At the ML-DFT (r2SCAN) level, monoclinic As4BiO16Sc2Y [P21/c] shows an elastic stiffness C11 of 175 GPa.

At the ML-DFT (r2SCAN) level, tetragonal Mg6Mo7Pd9Ti3V [P4/mmm] shows an elastic stiffness C11 of 251 GPa.

At the ML-DFT (r2SCAN) level, tetragonal Al4Ca2GaScZn4 [P4/mmm] shows an elastic stiffness C11 of 121 GPa.

At the ML-r2SCAN+rVV10 level, monoclinic PtSe5Y6 [C2/m] shows an elastic stiffness C11 of 127 GPa.

According to ML-r2SCAN+rVV10, monoclinic Ba5Bi2O2 [Cc] has an elastic stiffness C11 of 54 GPa.

According to ML-DFT (r2SCAN), AlHf3C2 [P63/mmc] has an elastic stiffness C11 of 365 GPa.

According to ML-DFT (r2SCAN), orthorhombic AgBiCa2O9V2 [Ama2] has an elastic stiffness C11 of 132 GPa.

At the ML-DFT (r2SCAN) level, hexagonal NiPtRhY3Zn3 [P-6] shows an elastic stiffness C11 of 140 GPa.

According to ML-r2SCAN+rVV10, monoclinic Fe4Ge2Mn3Te9 [P21/m] has an elastic stiffness C11 of 66 GPa.

At the ML-r2SCAN+rVV10 level, NiSb2Cl12 [P-1] shows an elastic stiffness C11 of 28 GPa.

According to ML-DFT (r2SCAN), rhombohedral AlCr3GeMn7Pt12 [R3m] has an elastic stiffness C11 of 286 GPa.

According to ML-DFT (r2SCAN), tetragonal MgPt6Zr [P4/mmm] has an elastic stiffness C11 of 317 GPa.